Estimates for ideal, clean interfaces

formula	theory	remark	work of separation [J m⁻²]
palladium diantimonide (100)/chromium disilicide (10-10) interface	ML-predicted r²SCAN+rVV10	this method failed a lab check: work of separation	2.12
hexagonal cobalt(0001)/AlO2H(100) interface	ML-predicted r²SCAN+rVV10	this method failed a lab check: work of separation	0.52
Pd16S7(110)/molybdenum monocarbide (10-10) interface	ML-predicted r²SCAN+rVV10	-	3.08
calcium(111)/tantalum nitride (001) (rock salt type) stack	ML-predicted r²SCAN+rVV10	this method has passed no lab check, and failed one on pairs that react	1.53
ruthenium dioxide (110)/LuNiSb(100) interface	ML-predicted r²SCAN+rVV10	this method failed a lab check: work of separation	2.91
divanadium carbide (110)/Ta3Al2C(110) interface	ML-predicted r²SCAN+rVV10	-	5.19
iron(100)/SrAgP(10-10) interface	ML-predicted r²SCAN+rVV10	this method failed a lab check: work of separation	1.96
Co2FeAl(111)/barium zinc oxysulfide (011) interface	ML-predicted r²SCAN+rVV10	this method failed a lab check: work of separation	1.55
Tl(0001) on B-ended ScB2(11−21) (aluminium diboride structure)	ML-predicted r²SCAN+rVV10	this method has passed no lab check, and failed one on pairs that react	1.44
dinickel germanide (101)/Li2PdO2(001) interface	ML-predicted r²SCAN+rVV10	this method failed a lab check: work of separation	0.98
R-3m CdCN2(01-12) on R-3m RbDyS2(0001)	ML-predicted r²SCAN+rVV10	-	0.22
Ce(111) on HfO2(111) (baddeleyite structure)	ML-predicted r²SCAN+rVV10	this method failed a lab check: a work of adhesion's change between two substrates	1.85
tantalum nitride (11-20) [P-62m]/gallium(111) interface	ML-predicted r²SCAN+rVV10	-	1.71
Pnma NdScO3(100) on P4/nmm LaSF(001)	ML-predicted r²SCAN+rVV10	-	0.94
R-3c Fe2O3(0001) on P63mc CdS(0001)A	ML-predicted r²SCAN+rVV10	-	1.1
silver(111)/lithium niobate-type lithium niobate (11−20) stack	ML-predicted r²SCAN+rVV10	this method failed a lab check: a work of adhesion's change between two substrates	0.61
titanium aluminum carbide 312 (0001)/boron phosphate (100) interface	ML-predicted r²SCAN+rVV10	this method failed a lab check: work of separation	1.9
Fm-3m Li2Te(110) on Ibam Ba2ZnAs2(010)	ML-predicted r²SCAN+rVV10	-	0.51
Pm-3m HoMg(100) on P63/mmc Tm(10-10)	ML-predicted r²SCAN+rVV10	-	2.05
bismuth stannate (110)/Na3OCl(110) interface	ML-predicted r²SCAN+rVV10	-	1.07
titanium(0001)/titanium dioxide (001) (anatase type) stack	ML-predicted r²SCAN+rVV10	this method failed a lab check: a work of adhesion's change between two substrates	3.25
tetragonal barium titanate (100)/tetraindium triselenide (010) interface	ML-predicted r²SCAN+rVV10	-	0.48
zirconium monosulfide (001)/Pd3Sn(100) interface	ML-predicted r²SCAN+rVV10	-	1.93
β-W(100)/Sb2Te2Se(0001) interface	ML-predicted r²SCAN+rVV10	this method failed a lab check: work of separation	2.36
iron palladium (101)/lead telluride (100) interface	ML-predicted r²SCAN+rVV10	this method failed a lab check: work of separation	1.53
P42/mnm MoO2(001) on I4/mmm Sr4P2O(001)	ML-predicted r²SCAN+rVV10	this method failed a lab check: work of separation	1.93
YAg(111)/cubic germanium telluride (111) interface	ML-predicted r²SCAN+rVV10	this method failed a lab check: work of separation	2.36
Mn2Au(001)/potassium hexachloropalladate(IV) (100) interface	ML-predicted r²SCAN+rVV10	this method failed a lab check: work of separation	1.76
hafnium monosilicide (110)/ZrPtGe(001) interface	ML-predicted r²SCAN+rVV10	-	2.85
scandium diboride (0001)/Cu2HgSiSe4(110) interface	ML-predicted r²SCAN+rVV10	this method failed a lab check: work of separation	2.51
Zr5Te6(11-20)/tantalum arsenide (001) interface	ML-predicted r²SCAN+rVV10	-	3.11
Ti3InN(100)/MnIr(110) interface	ML-predicted r²SCAN+rVV10	-	4.21